This document contains no calculations or measurements, only machine-learned estimates of what each named method would give. Some random noise has been added.

Next is interstitial S sitting between the VSi$_{2}$ film and the Ge (001) surface (remark: an idealized interface), where ML-predicted r²SCAN puts the segregation energy (dopant energy at the best interface site minus that inside the semiconductor) at about -2.75 eV.
Density functional theory with ML-predicted r²SCAN puts the segregation energy (negative when the best interface site is more stable than a site inside the semiconductor) for a single Ru interstitial at the interface of Nb$_{3}$Pt (relaxed from COD 1538015) on Si (110) (remark: an idealized interface) at about -2.50 eV.
Note that the ML-predicted HSE binding energy (energy cost of separating the pair) for neutral defects for Na$_{\mathrm{La}}$–F$_{\mathrm{i}}$ in rhombohedral LaAlO$_3$ (R$\bar{3}$c, rhombohedral) is about 0.38 eV.
Based on ML-predicted HSE, the complex binding energy (positive if bound) for neutral pair from neutral constituents for a Sr_Ge-Bi_Si pair in zinc-blende Si₀.₅Ge₀.₅ (#216, an ordered alloy) is estimated at 1.57 eV.
Within ML-predicted HSE, the complex binding energy (energy cost of separating the pair) for neutral defects for In substituting for Si adjacent to Sn substituting for Ge (InSi–SnGe) in zinc-blende Si₀.₅Ge₀.₅ (alloy in an ordered configuration) comes to -0.1 eV.
In this work, the relaxed adhesion energy (work per area to split the interface, minimized over which surface keeps the impurity) for the Ru (0001)/SrO (110) interface with 10.7 atoms of Cl per square nanometre (remark: this method failed a lab check: a work of adhesion's change between two substrates) at the ML-predicted r²SCAN+rVV10 level is 1.29 J/m^2.
The short answer is that the ML-predicted HSE binding energy (positive if they attract) (between neutral defects) for Sb on Zn's site next to interstitial Li in zinc-blende ZnS (F-43m) is about 1.1 eV.
At the ML-predicted HSE level, the binding energy E$_b$ (neutral pair from neutral constituents, energy cost of separating the pair) for a defect pair of Cu incorporated on the Ge sublattice and a Pt interstitial defect in zinc-blende SiGe (ordered arrangement of the alloy atoms) is 2.22 eV.
Entry for the Zr_B–Ni_i center in cubic AsB (F-43m, #216): ML-predicted HSE binding energy (positive if they attract) (between neutral defects) = 1.50 eV.
According to ML-predicted r²SCAN, the relaxed film-substrate work of separation for the Al (111)-on-LaB$_{6}$ (111) interface carrying 10.1 atoms of N per square nanometre (remark: not checked against measurements) equals 1.0 J/m^2.
We consider the CuZn (110)/N-terminated tungsten carbide-structured TaN (0001) junction incorporating 3.4e14 atoms/cm² of S (remark: not checked against measurements), for which the ML-predicted r²SCAN relaxed work of separation is about 0.7 J/m^2.
The ML-predicted r²SCAN value of the segregation energy (best interface site versus semiconductor bulk, negative values favour pile-up) for interstitial Cl where Sr meets Si (110) (remark: an idealized interface) is about -7.4 eV.
